Machine-learning estimates, not calculations

zinc-blende GaAs, nearest-neighbor pair of a N atom at an interstitial site and an extra, interstitial Cl atom; ML-HSE06 (remark: shallow levels aren't counted); 0/-2 level relative to the VBM 1.26 eV
baddeleyite-type HfO2, one Fe atom in place of a host Hf atom immediately neighbouring the O vacancy; ML-predicted HSE06 (remark: shallow levels aren't counted); transition level for +1/0 relative to the VBM 2.51 eV
cubic Sc2O3 (Ia-3), extra, interstitial Na atom beside Sn in place of one Sc atom; estimated HSE06; binding energy associated with Sn_Sc(-1) + Na_i(-1) → Sn_Sc–Na_i(-2) 0.39 eV
cubic In2O3, Mo_In substitutional defect as a nearest neighbour of one Ca atom in place of a host In atom; estimated HSE06 (remark: shallow levels aren't counted); +2/+1 level relative to the VBM 2.02 eV
cubic CeO2, one N atom in an interstitial position next to the O vacancy; ML-predicted HSE06 (remark: shallow levels aren't counted); location of ε(+4/+3) above the valence band edge 1.28 eV
Cu2O (Pn-3m), interstitial Zn diffusion, cuprite, charge +2; estimated r2SCAN; migration barrier 0.32 eV
hexagonal GaN, F_N-N_i complex; ML-predicted HSE06; neutral complex dissociation energy 2.71 eV
rhombohedral LaAlO3 (R-3c), nearest-neighbour pair of the Li-on-La substitution and the Ta-on-Al substitution; ML-estimated HSE06 (remark: shallow levels aren't counted); ε(-1/-2) measured down from the conduction band edge 0.18 eV
B1 MgO, extra, interstitial Cr atom beside I replacing an O atom; surrogate HSE06; binding energy (positive if they attract) (between neutral defects) 0.71 eV
α-Al2O3, nearest-neighbor pair of a vacant aluminum site and a Sb_Al substitution; surrogate HSE06 (remark: shallow levels aren't counted); (0/-1) level measured from the valence band maximum 1.26 eV
diamond, one H atom in an interstitial position with an interstitial Be atom as its nearest neighbour; ML-predicted HSE06; binding energy with the Fermi level at the conduction band's bottom 1.26 eV
2H-MoS2 (P63/mmc), nearest-neighbor pair of Ti replacing a Mo atom and S in place of one Mo atom; surrogate HSE06; binding energy with pair and constituents neutral 0.45 eV
rutile SnO2, Fe_Sn substitution paired with a Si_Sn substitution; surrogate HSE06; complex binding energy with E_F at the valence band's top 0.04 eV
zinc-blende ZnTe, C interstitial carrying total charge 0; estimated HSE06; migration barrier 0.78 eV
alpha-quartz SiO2 (P3221), Y in place of one Si atom paired with an extra, interstitial O atom; ML-HSE06; binding energy (positive if they attract) (Y_Si(-1) + O_i(0) → Y_Si–O_i(-1)) 0.86 eV
β-Ga2O3, Cd replacing a Ga atom paired with F substituting for O; ML-HSE06; binding energy (positive if they attract) (Fermi level at the conduction band's bottom) 0.81 eV
BeO, diffusing Cr interstitials in charge state +2, wurtzite; surrogate r2SCAN; migration barrier 1.77 eV
YOF, Be_i with charge +2, rhombohedral; ML-predicted r2SCAN; hopping barrier for long-range diffusion 0.94 eV
HfZrO4 (Pc), nearest-neighbor pair of an extra, interstitial O atom and Sr at a Hf site, an ordered alloy; ML-predicted HSE06 (remark: shallow levels aren't counted); E(+2/0) − E_VBM 0.87 eV
ZrSiO4 (I41/amd), Nb_Si-V_O complex; ML-HSE06 (remark: shallow levels aren't counted); energy of the -1/-2 transition below the conduction band bottom 0.64 eV
tetragonal SrTiO3, P_O-H_i pair; ML-predicted HSE06; binding energy (positive if they attract) (P_O(+5) + H_i(+1) → P_O–H_i(+6)) 0.15 eV
bulk hexagonal BN, substitutional N on the B site paired with a vacant B site at nearest-neighbour distance; ML-estimated HSE06; binding energy (positive if they attract) (N_B(0) + v_B(-3) → N_B–v_B(-3)) 0.94 eV
AlN (P63mc), interstitial hafnium diffusion, wurtzite, charge +1; ML-estimated r2SCAN; migration barrier 1.77 eV
CdTe, diffusing Mo interstitials [+1], zinc-blende; ML-HSE06; migration barrier 0.83 eV